compound & symmetry & system & method & remark & (0/-1) acceptor level above the valence band [eV] \\
\hline
monoclinic BaY4Si5O17 & P21/m & potassium substituting for barium & ML-HSE06 & further charges may be stable & 0.73 \\